Estimated by a model fitted to DFT

{"formula": "α-quartz SiO2", "case": "Nb–vacancy defect pair (Nb_Si–Vac_Si)", "xc": "estimated HSE", "binding energy (positive if they attract) (between neutral defects) [eV]": 4.75}
{"formula": "MgO", "sg": "Fm-3m", "case": "N on O's site next to interstitial F", "xc": "ML-HSE", "binding energy (positive if they attract) (N_O(0) + F_i(0) → N_O–F_i(0)) [eV]": 1.64}
{"formula": "α-Al2O3", "sg": "R-3c", "case": "Ag on Al's site next to interstitial H", "xc": "ML-HSE", "binding energy (positive if they attract) (Ag_Al(-1) + H_i(+1) → Ag_Al–H_i(0)) [eV]": 1.17}
{"formula": "diamond cubic Si", "sg": "Fd-3m", "case": "Cl on Si's site next to interstitial Cu", "xc": "ML-predicted HSE", "binding energy (positive if they attract) (between neutral defects) [eV]": 1.44}
{"formula": "monoclinic HfZrO4", "sg": "Pc, no. 7", "case": "Al–K defect pair (Al_Hf–K_Zr), ordered alloy", "xc": "surrogate HSE", "binding energy (positive if they attract) (Fermi level at the conduction band's bottom) [eV]": 0.19}
{"formula": "tetragonal HfSiO4", "sg": "I4_1/amd, no. 141", "case": "B–W defect pair (B_Si–W_Hf)", "xc": "ML-estimated HSE", "binding energy (positive if they attract) (B_Si(0) + W_Hf(+2) → B_Si–W_Hf(+2)) [eV]": 0.19}
{"formula": "GaN", "case": "Al–Re defect pair (Al_Ga–Re_Ga)", "xc": "ML-predicted HSE", "binding energy (positive if they attract) (Fermi level at the valence band's top) [eV]": -0.18}
{"formula": "monoclinic HfO2", "sg": "P2_1/c, no. 14", "case": "Cu–N defect pair (Cu_i–N_i)", "xc": "surrogate HSE", "binding energy (positive if they attract) (Cu_i(+1) + N_i(+1) → Cu_i–N_i(+2)) [eV]": 0.48}
{"formula": "Ge", "case": "Si–Ge defect pair (Si_Ge–Ge_i)", "xc": "ML-HSE", "binding energy (positive if they attract) (Si_Ge(0) + Ge_i(+2) → Si_Ge–Ge_i(+2)) [eV]": 0.26}
{"formula": "zinc-blende BAs", "case": "Mg–Mo defect pair (Mg_B–Mo_B)", "xc": "ML-predicted HSE", "binding energy (positive if they attract) (Mg_B(-1) + Mo_B(+2) → Mg_B–Mo_B(+1)) [eV]": 0.87}
{"formula": "ZnO", "case": "N–Sb defect pair (N_O–Sb_Zn)", "xc": "ML-predicted HSE", "binding energy (positive if they attract) (N_O(-1) + Sb_Zn(+1) → N_O–Sb_Zn(0)) [eV]": 1.21}
{"formula": "zinc-blende SiC", "case": "Cl–vacancy defect pair (Cl_Si–Vac_C)", "xc": "surrogate HSE", "binding energy (positive if they attract) (Cl_Si(+1) + v_C(0) → Cl_Si–v_C(+1)) [eV]": 3.49}
{"formula": "alpha-SnO", "sg": "P4/nmm", "case": "Cd on Sn's site next to interstitial H", "xc": "ML-HSE", "binding energy (positive if they attract) (Cd_Sn(0) + H_i(+1) → Cd_Sn–H_i(+1)) [eV]": 0.29}
{"formula": "β-Ga2O3", "sg": "C2/m, no. 12", "case": "Sr–Cl defect pair (Sr_Ga–Cl_i)", "xc": "surrogate HSE", "binding energy (positive if they attract) (Sr_Ga(-1) + Cl_i(-1) → Sr_Ga–Cl_i(-2)) [eV]": 0.29}
{"formula": "rutile TiO2", "sg": "P42/mnm", "case": "Be on Ti's site next to a vacancy of Ti", "xc": "estimated HSE", "binding energy (positive if they attract) (between neutral defects) [eV]": 0.87}
{"formula": "monoclinic ZrO2", "case": "C–vacancy defect pair (C_Zr–Vac_Zr)", "xc": "ML-HSE", "binding energy (positive if they attract) (between neutral defects) [eV]": 1.09}
{"formula": "alpha-BeO", "case": "C–Zn defect pair (C_O–Zn_Be)", "xc": "ML-HSE", "binding energy (positive if they attract) (C_O(+2) + Zn_Be(0) → C_O–Zn_Be(+2)) [eV]": 1.27}
{"formula": "rutile GeO2", "case": "Li–Cu defect pair (Li_Ge–Cu_i)", "xc": "estimated HSE", "binding energy (positive if they attract) (between neutral defects) [eV]": 6.79}
{"formula": "GaAs", "case": "B–Na defect pair (B_Ga–Na_Ga)", "xc": "ML-HSE", "binding energy (positive if they attract) (B_Ga(0) + Na_Ga(0) → B_Ga–Na_Ga(0)) [eV]": 0.36}
{"formula": "beta-Si3N4", "sg": "P63/m", "case": "Al on Si's site next to Nb on Si's site", "xc": "estimated HSE", "binding energy (positive if they attract) (between neutral defects) [eV]": 3.27}
{"formula": "cubic diamond (C)", "case": "Mg–Na defect pair (Mg_C–Na_i)", "xc": "ML-estimated HSE", "binding energy (positive if they attract) (Mg_C(-1) + Na_i(+1) → Mg_C–Na_i(0)) [eV]": 2.76}
{"formula": "ceria (CeO2)", "sg": "Fm-3m", "case": "Mn on Ce's site next to interstitial N", "xc": "ML-estimated HSE", "binding energy (positive if they attract) (Mn_Ce(0) + N_i(+1) → Mn_Ce–N_i(+1)) [eV]": 1.46}
{"formula": "bixbyite Y2O3", "case": "W–W defect pair (W_Y–W_Y)", "xc": "ML-predicted HSE", "binding energy (positive if they attract) (between neutral defects) [eV]": 1.16}
{"formula": "InGaZnO4", "sg": "P2/m", "case": "Na on Zn's site next to Se on O's site, an ordered alloy", "xc": "surrogate HSE", "binding energy (positive if they attract) (Na_Zn(-1) + Se_O(+1) → Na_Zn–Se_O(0)) [eV]": 0.71}
{"formula": "zinc-blende SiGe", "case": "Zn–Fe defect pair (Zn_Si–Fe_i), ordered alloy", "xc": "estimated HSE", "binding energy (positive if they attract) (between neutral defects) [eV]": 1.27}